1. BaAl2Te2S2 in Cccm: ML-r2SCAN+rVV10 (remark: without LO-TO splitting) maximum zone-center phonon frequency (no LO-TO splitting) 468 cm-1
2. Fe2RuBr8 in C2/m: ML-r2SCAN+U+rVV10 (remark: without LO-TO splitting) maximum zone-center phonon frequency (no LO-TO splitting) 296 cm-1
3. Gd3Rh13O24 in C2: ML-r2SCAN (remark: without LO-TO splitting) maximum zone-center phonon frequency (no LO-TO splitting) 650 cm-1
4. RhTaO4 in P-43m: ML-r2SCAN (remark: without LO-TO splitting) maximum zone-center phonon frequency (no LO-TO splitting) 838 cm-1
5. LiGaI4 in P21/c: ML-r2SCAN+rVV10 (remark: without LO-TO splitting) maximum zone-center phonon frequency (no LO-TO splitting) 270 cm-1
6. Na2MoO3(TeO3) in P21/c: ML-r2SCAN (remark: without LO-TO splitting) maximum zone-center phonon frequency (no LO-TO splitting) 926 cm-1
7. Sr2CoReO6 in P21/c: ML-r2SCAN+U (remark: without LO-TO splitting) maximum zone-center phonon frequency (no LO-TO splitting) 800 cm-1
8. Mg4SnCr2O12 in R-3: ML-r2SCAN (remark: without LO-TO splitting) maximum zone-center phonon frequency (no LO-TO splitting) 873 cm-1
9. Co2MnSi in Cmcm: ML-r2SCAN (remark: without LO-TO splitting) maximum zone-center phonon frequency (no LO-TO splitting) 383 cm-1
10. Cs2Mo2H16PbN10 in P-3: ML-r2SCAN+rVV10 (remark: without LO-TO splitting) maximum zone-center phonon frequency (no LO-TO splitting) 3612 cm-1
11. Hg7Ga3 in C2/m: ML-r2SCAN (remark: without LO-TO splitting) maximum zone-center phonon frequency (no LO-TO splitting) 164 cm-1
12. SrMgAsF in P4/nmm: ML-r2SCAN (remark: without LO-TO splitting) maximum zone-center phonon frequency (no LO-TO splitting) 339 cm-1
13. Hf3Mn2ZnO10 in I41/a: ML-r2SCAN+U (remark: without LO-TO splitting) maximum zone-center phonon frequency (no LO-TO splitting) 736 cm-1
14. ZrO(SeO3) in R-3m: ML-r2SCAN+D4 (remark: without LO-TO splitting) maximum zone-center phonon frequency (no LO-TO splitting) 870 cm-1
15. RbTlCeF6 in P42nm: ML-r2SCAN (remark: without LO-TO splitting) maximum zone-center phonon frequency (no LO-TO splitting) 490 cm-1
16. (TaO2)2(Si2O4)(OH)2·2H2O in P-1: ML-r2SCAN+rVV10 (remark: without LO-TO splitting) maximum zone-center phonon frequency (no LO-TO splitting) 3775 cm-1
17. Ag8Al8OS15 in P3m1: ML-r2SCAN (remark: without LO-TO splitting) maximum zone-center phonon frequency (no LO-TO splitting) 556 cm-1
18. NaBa4YIr2O12 in R-3m: ML-r2SCAN (remark: without LO-TO splitting) maximum zone-center phonon frequency (no LO-TO splitting) 783 cm-1
19. ordered Ca0.75Ba0.25O2 in R-3: ML-HSEsol (remark: without LO-TO splitting) maximum zone-center phonon frequency (no LO-TO splitting) 948 cm-1
20. NiAuCoSi in F-43m: ML-r2SCAN (remark: without LO-TO splitting) maximum zone-center phonon frequency (no LO-TO splitting) 298 cm-1
21. BiSe2 in C2/m: ML-r2SCAN+rVV10 (remark: without LO-TO splitting) maximum zone-center phonon frequency (no LO-TO splitting) 260 cm-1
22. Ba2GeO3 in P213: ML-r2SCAN (remark: without LO-TO splitting) maximum zone-center phonon frequency (no LO-TO splitting) 691 cm-1
23. KSe in P-6m2: ML-r2SCAN+rVV10 (remark: without LO-TO splitting) maximum zone-center phonon frequency (no LO-TO splitting) 233 cm-1
24. K4NpPu3S8 in P-1: ML-r2SCAN+rVV10 (remark: without LO-TO splitting) maximum zone-center phonon frequency (no LO-TO splitting) 272 cm-1